triclinic Ca$_4$BiSbO [No. 1] | ML-r2SCAN and r2SCAN+rVV10 | ε$_∞$ 8.3
Cmcm LaRh(001) on P-4m2 InGaAs2(100) [zincblende (110)] | ML-r2SCAN+rVV10 with HSE06 band edges (remark: this method failed a lab check) | φ$_{Bn}$ 0.08 eV
tetragonal Cu$_2$CdCaTe$_4$ [No. 82], V$_\text{Cu}$ migration, path: the easiest | ML-r2SCAN+rVV10 on a learned potential's paths | migration barrier 0.50 eV
tetragonal Sc$_2$Cu$_4$SnGe$_3$ [No. 115] | ML-DFT (r2SCAN) | estimated bandgap 0.00 eV
interface of In$_{0.25}$Al$_{0.125}$Ga$_{0.625}$N with AlN (substrate: ZnO(10$\bar{1}$0)) | ML-HSE06+SOC (remark: this method failed a lab check) | valence band step from AlN to In$_{0.25}$Al$_{0.125}$Ga$_{0.625}$N 0.61 eV
cubic IrPTe [No. 198], neutral Te monovacancy, Te-rich | ML-r2SCAN+rVV10 | formation enthalpy 4.35 eV
Ga3In2Se6 [R3], Se on In's site, in the growth that favours it most | ML-r2SCAN+rVV10 with HSE06 band edges (remark: further charges may be stable) | formation energy (E$_F$ = E$_g$/2) 1.37 eV
TiC/c-BN(110) Schottky junction | ML-r2SCAN with HSE06 band edges (remark: this method failed a lab check) | φ$_{Bn}$ 3.31 eV
apatite-type Ba$_2$La$_3$Si$_3$O$_{12}$F | ML-r2SCANh (remark: without LO-TO splitting) | maximum zone-center phonon frequency (no LO-TO splitting) 997 cm⁻¹
melt-quenched amorphous As$_8$Ge$_{49}$Sb$_9$Se$_{34}$ | ML-r2SCAN+D3 (remark: a learned potential made the glass) | estimated bandgap without tail states 1.24 eV
rhombohedral Sc$_2$Ti$_3$Al$_2$Si$_3$ [No. 166] | ML-DFT (r2SCAN) | shear modulus 74 GPa
Ce(001) on V-ended SrVO3(001) (cubic perovskite structure) | ML-r2SCAN+rVV10 (remark: this method failed a lab check) | work of interfacial separation per unit area 3.60 J/m2